Crystal; Theory; Remark; Conduction band offset (second layer relative to the first layer) [eV]
junction between Ca₀.₅Pb₀.₅SnO₃ and SrSn₀.₅Ti₀.₅O₃ (substrate: Sr₀.₅Ca₀.₅HfO₃(001)); an ML model of a dielectric-dependent hybrid + SOC; this method failed a lab check; 0.8